Estimated by a model fitted to DFT

Q: What does ML-predicted HSE06 give for Ga on Ge's site next to O on Ge's site in alpha-Ge?
A: The fixed-charge binding energy (q = 0) is 0.97 eV.

Q: What does ML-HSE06 give for an extra N atom between lattice sites and one Zr atom in place of a host Ga atom side by side in β-Ga2O3?
A: The equilibrium binding energy at mid-gap is -0.02 eV.